Estimates, from a fitted model

# ML-estimated stiffness coefficient C11 [gigapascals]; ML-estimated formation enthalpy [eV/atom]; ML-estimated melting point [kelvin]
VSi1.25Ge0.75: 320, -0.31, 1700
TaYbV: 130, 0.03, 1500
LuCo2B2C: 320, -0.49, 1900
SiMo5C2: 450, -0.23, 2400
Mn2.43Fe0.47Ca0.12V0.297Al1.683Ge3O12: 270, -2.35, 1600
SrCu0.36Nb0.64O3: 250, -2.88, 2000
V0.26Pt0.74: 350, -0.29, 1900
Fe0.82Ni0.18: 190, -0.01, 1600